Estimates from a network trained on simulations for known or invented materials:

Calculations on boron vacancy migration in MnB2O4 in C2/c (ion charge: 2, path: the easiest) with ML-r2SCAN on a learned potential's paths yield a diffusion barrier of 1.85 eV.